Q: What does ML-r2SCAN+rVV10 give for KLa6Tl5Se9S3 in No. 9?
A: The formation energy from the elements is -1.7 eV per atom.

Task: estimate the ML-r2SCAN+U result for Pt2Si2O7 in No. 12.
Answer: hole eff. mass 3.1 mₑ

Q: What does ML-r2SCAN+rVV10 give for amorphous Ge42Al30Zr22Si6 oxide (remark: a learned potential made the glass)?
A: The energy of formation ΔE_f is -2.6 eV per atom.

Task: estimate the ML-r2SCAN, with PBEsol+U's ε∞ result for ordered Sr0.25Ca0.75S in No. 123.
Answer: static k value 12

Task: estimate the ML-DFT (r2SCAN) result for non-crystalline H25Hf75 (density 2.115 g/cm³) (remark: a learned potential made the glass).
Answer: static k value 16

Q: What does ML-r2SCAN+D3 give for non-crystalline Te58Ge27Sb15 (remark: a learned potential made the glass)?
A: The per-atom formation energy is 0.0 eV per atom.

Q: What does ML-DFT (r2SCAN) give for Hf2NiPt in No. 225?
A: The resistivity ρ at 300 K is 41 μΩ-cm.

Task: estimate the ML-r2SCAN+rVV10 with HSE06 band edges result for a La(111)/LiNbO3(11−20) stack.
Answer: n-type barrier height 0.6 eV

Task: estimate the ML-DFT (r2SCAN) result for a-Co70Fe16Y8B6 (remark: a learned potential made the glass; the modulus is about 15% above a fully relaxed glass's).
Answer: E 129 GPa

Task: estimate the ML-DD-RSH-CAM result for a Cs interstitial (Cs_i) in CsGa6Sb7 in No. 4 (remark: further charges may be stable).
Answer: charge-state transition level (+/0) referenced to the VBM 0.8 eV

Q: What does ML-DFT (r2SCAN) give for Bi and W on each other's sites in Bi6WO12 in No. 148 (charge: 0)?
A: The formation energy of a close antisite pair is 1.4 eV.

Task: estimate the ML-hybrid DFT (HSE06) result for the CeTh3O8 (100) surface in No. 47 (from the bulk band edges).
Answer: E_vac − E_VBM 6.7 eV

Q: What does ML-DFT (r2SCAN) give for Ni2S3 (dinickel trisulfide) in No. 167?
A: The estimated E_gap is 0.0 eV.

Q: What does ML-r2SCAN+rVV10 give for amorphous Sb51Zn49 oxide (remark: a learned potential made the glass)?
A: The energy of formation ΔE_f is -1.6 eV per atom.

Task: estimate the ML-r2SCAN+D3 result for non-crystalline Te38As27Ge21Sb7Se7 (remark: a learned potential made the glass).
Answer: estimated band gap excluding tail states 1.1 eV

Q: What does ML-DFT (r2SCAN) give for LaAl5Cu2NiPt in No. 2?
A: The estimated E_gap is 0.0 eV.

Task: estimate the ML-DFT (r2SCAN) result for a dilute Rh solute in Sb (elemental antimony) in No. 194.
Answer: solution energy relative to the elemental solute 0.1 eV

Task: estimate the ML-DFT (r2SCAN) result for Y3Mg2VS8 in R-3m.
Answer: m_e* 3 mₑ

Q: What does ML-r2SCAN+rVV10 give for non-crystalline In2O3-ZnO-SiO2-Al2O3 (molar ratio 29.6:35.2:23.9:11.3) (remark: a learned potential made the glass)?
A: The E is 100 GPa.

Q: What does ML-DFT (r2SCAN) give for the Zr2Cu2Mo4PtO9 (10-3) surface in No. 11?
A: The E_vac − E_F is 4.2 eV.

Q: What does ML-DFT (r2SCAN) give for ordered Al0.5Ga0.5Co2Cu4As3 in No. 160?
A: The ω_p is 3.0 eV.

Task: estimate the ML-DFT (r2SCAN) result for a MgAu contact on 3C-SiC(100).
Answer: interface energy 1.8 J m⁻²

Task: estimate the ML-BEEF-vdW, on RPBE's structures result for the Re3Cu (0001) surface in No. 194.
Answer: H adsorption energy (BEEF-vdW) -0.5 eV

Q: What does ML-DFT (r2SCAN) give for SrTa6O16 in No. 8?
A: The static k value is 50.

Task: estimate the ML-DFT (r2SCAN) result for non-crystalline Si0.52Al0.48O1.39N0.25 (remark: a learned potential made the glass).
Answer: static k value 6.6

Q: What does ML-hybrid DFT (HSE06) give for the Y7ScO12 (110) surface in No. 15 (from the bulk band edges)?
A: The E_vac − E_VBM is 6.0 eV.

Q: What does ML-G0W0 with spin-orbit coupling give for Mg2MnGeN4 in Pmn21?
A: The estimated E_gap is 1.5 eV.

Task: estimate the ML-DFT (r2SCAN) result for amorphous Al2O3 covered by Cu3Al, with 2 interfacial O atoms per nm² (remark: a learned potential made the glass; this method failed a lab check).
Answer: effective work function 4.5 eV

Task: estimate the ML-DFT (r2SCAN) result for ZrTa6C3S6 in No. 26.
Answer: bulk modulus K 135 GPa

Q: What does ML-DFT (LDA) give for Sc4TiSe3 in R-3m?
A: The estimated E_gap is 0.0 eV.

Task: estimate the ML-r2SCAN with HSE06 band edges result for Li on Ca's site in Ca3Zn3Te2O12 in Ia-3d (in the growth that favours it most) (remark: further charges may be stable).
Answer: formation energy (E_F = E_g/2) 1.2 eV

Q: What does ML-DFT (r2SCAN) give for amorphous Al2O3 covered by MnMo (remark: a learned potential made the glass)?
A: The rigid work of separation is 2.4 J m⁻².